Approximate values from a learned model (not simulated directly).

When Y<sub>2</sub>CuAuN (P4/mmm, no. 123) is calculated with ML-r²SCAN, the plasma energy is 4.42 eV.